Surrogate-model predictions

{"formula": "cubic GaAs", "case": "substitutional S on the As site adjacent to an interstitial Fe atom", "xc": "estimated HSE06", "fixed-charge binding energy for S_As(+1) + Fe_i(+1) → S_As–Fe_i(+2) [eV]": -0.38}